* HgZnO2 (mercury zinc oxide) (#12), (11-1) surface plane, from the bulk band edges: ML-DFT-r2SCAN valence band maximum below the vacuum level 5.72 eV
* triclinic bikitaite (LiAlSi2O6·H2O), (10-2) surface plane, from the bulk band edges: ML-DFT-r2SCAN valence band maximum below the vacuum level 7.81 eV
* Ca2ScInAs2O10 (#44), (132) surface plane, from the bulk band edges: ML-DFT-r2SCAN valence band maximum below the vacuum level 7.09 eV
* Cu2CaTiS4 (copper calcium titanium sulfide) (#31), (110) surface plane, from the bulk band edges: ML-DFT-r2SCAN valence band maximum below the vacuum level 5.03 eV